{"formula": "orthorhombic CsAsIF₃", "sg": "Pcca, no. 54", "xc": "ML-DFT-r2SCAN", "estimated band gap E_g [eV]": 3.91}
{"formula": "K2Sc2HfPo6", "sg": "C2/m", "xc": "ML-r2SCAN+rVV10", "remark": "without LO-TO splitting", "highest optical phonon frequency at Γ [1/cm]": 215}
{"formula": "Ti4P3 on InAlP2(001)", "xc": "ML-DFT-r2SCAN", "interfacial energy γ [J m⁻²]": 0.62}
{"formula": "tetragonal ScSn₂Ru₄Bi", "sg": "I4/mmm, no. 139", "xc": "ML-r2SCAN+rVV10", "K_0 [GPa]": 189}